Task: estimate the ML-r2SCAN result for YCo(CN)6 in P6_3/mmc, no. 194.
Answer: static ε_r 4.24

Task: estimate the ML-r2SCAN result for ZnInS2 in P-421m.
Answer: static ε_r 12.1

Q: What does ML-r2SCAN+U and HSE06 give for Sr3CoGaO6 in C2/c, no. 15?
A: The static ε_r is 13.0.

Task: estimate the ML-r2SCAN+U and HSE06 result for SrMn2In4BiO11 in P4_2/mbc, no. 135.
Answer: static ε_r 21.7

Q: What does ML-r2SCAN+rVV10 and HSE06 give for Ba2SnTe3 in Pnma, no. 62?
A: The static ε_r is 17.5.

Q: What does ML-r2SCAN give for C3H7NO4 in Pna2_1, no. 33?
A: The static ε_r is 4.34.

Q: What does ML-r2SCAN give for Rb2W2O7 in P2_1/c, no. 14?
A: The static ε_r is 15.2.

Q: What does ML-PBEsol+U give for CoMn3O8 in R-3m, no. 166?
A: The static ε_r is 15.2.

Task: estimate the ML-r2SCAN and HSE06 result for Y2CuO4 in I4/mmm.
Answer: static ε_r 17.5

Q: What does ML-r2SCAN give for Cs2P2S6 in Immm, no. 71?
A: The static ε_r is 5.70.

Task: estimate the ML-HSEsol result for AgGaCl2 in R-3m, no. 166.
Answer: static ε_r 25.4

Task: estimate the ML-r2SCAN result for Cs4K4TiIrO10 in R-3, no. 148.
Answer: static ε_r 12.4

Task: estimate the ML-HSE06 result for Al3Si2O7(OH)3 in P-1, no. 2.
Answer: static ε_r 7.0

Task: estimate the ML-r2SCAN and r2SCAN+rVV10 result for Tl4Si3Te12 in P-6m2, no. 187.
Answer: static ε_r 27.0

Q: What does ML-r2SCANh give for Y5CrMoO12 in Cmc2_1, no. 36?
A: The static ε_r is 15.8.

Q: What does ML-r2SCAN give for YGaO3 in Cm?
A: The static ε_r is 13.1.

Task: estimate the ML-r2SCAN+U and HSE06 result for Ba2TiMoO6 in I4/mmm.
Answer: static ε_r 45.7

Q: What does ML-r2SCAN, with HSE06's ε∞ give for ordered CsK0.5Na0.5Mo3O10 in Cm, no. 8?
A: The static ε_r is 10.3.

Task: estimate the ML-HSE06 result for SbPO5 in P2_12_12_1, no. 19.
Answer: static ε_r 6.8

Q: What does ML-r2SCAN+U and HSE06 give for Ba4Mn2S7 in Cmce, no. 64?
A: The static ε_r is 14.3.

Q: What does ML-r2SCAN give for Sr5Nb4In2O18 in Pbam, no. 55?
A: The static ε_r is 39.5.

Task: estimate the ML-r2SCAN result for Y3ScO6 in P3m1, no. 156.
Answer: static ε_r 15.5

Q: What does ML-r2SCAN give for CaMg5Ta2O2N6 in Pc?
A: The static ε_r is 30.9.